Task: estimate the ML-r²SCAN result for a (0001) slab of trigonal BaZn3Se4 (space group P3121, #152) (from the bulk band edges).
Answer: ionization potential (IP) 4.63 eV

Q: What does ML-r²SCAN give for tetragonal MgCdIr6N4 (space group P-421m, #113)?
A: The formation energy is 0.00 eV atom⁻¹.